According to ML-HSE06+SOC, Zn0.0625Mg0.9375S0.0625Se0.9375/Ge on GaAs(110) (remark: this method failed a lab check) has an electron barrier from the first layer into the second of -0.34 eV.
At the ML-r2SCAN+rVV10 level, Ti4Te3SeSO3 (space group Amm2) shows a predicted band gap of 0.00 eV.
According to ML-HSE06, Ag₃CsTe₅Y₂ (100) (space group No. 63) (from the bulk band edges) has an ionization energy of 4.75 eV.
According to ML-r2SCAN+rVV10, Ca₂Se₄Ti (space group No. 61) has a bulk modulus of 52 GPa.
At the ML-r2SCAN with hybrid band edges level, the Si₃Ge/amorphous Hf₀.₇Si₀.₃O₂ interface (remark: a learned potential made the glass; this method failed a lab check) shows an electron barrier of 2.11 eV.
According to ML-r2SCAN+rVV10 with HSE06 band edges, the monoclinic As₂S₃(010)/hexagonal SrAgP(10-12) interface has a valence offset (film less substrate) of -1.88 eV.
According to ML-r2SCAN+rVV10 with HSE06 band edges, monolayer WSi2N4 on Ti3C2Cl2 (remark: this method failed a lab check) has an electron barrier of 1.90 eV.
According to ML-r2SCAN+rVV10, N-terminated δ-MoN-type MoN(11−20) covered by Nb(110) (remark: this method failed a lab check) has a work of separation of 4.17 J/m².
At the ML-HSE06 level, Cu₃LiSe₂Si₂Te₄ (space group No. 36) shows a predicted band gap of 1.44 eV.
According to ML-r2SCAN, N₂Se₃Tb₄ (space group No. 12) has a static dielectric constant of 15.4.
According to ML-r2SCAN, a stack with a mixed oxide of titanium (75%) and rubidium (25%) between amorphous SiO₂ and amorphous HfO₂ (remark: a learned potential made the glass; this method failed a lab check; the HfO2 is largely crystalline) has a threshold shift of -0.692 V.
At the ML-r2SCAN+rVV10 level, C₅H₇Cl₃N₂O (space group No. 14) shows a hole mass of 5.7 m_e.
According to ML-r2SCAN+rVV10, Ba₂HfSe₂Te₂ (space group No. 14) has a shear modulus of 17.9 GPa.
At the ML model of a dielectric-dependent hybrid+SOC level, the β-(Al₀.₆₂₅Ga₀.₃₇₅)₂O₃/β-Al₀.₇₅In₀.₂₅GaO₃ heterojunction, pseudomorphic on β-Al₀.₂₅Ga₁.₇₅O₃(001) (remark: this method failed a lab check) shows a hole barrier from the first layer into the second of -0.17 eV.
According to ML-r2SCAN, the (10-12) surface of Zn3ScN3 (space group P-3m1) has a surface energy of 1.12 J/m².
According to ML-HSE06, Ca₁₄Co₂Li₇N₁₅Rh₇ (space group No. 35) has a predicted band gap of 0.03 eV.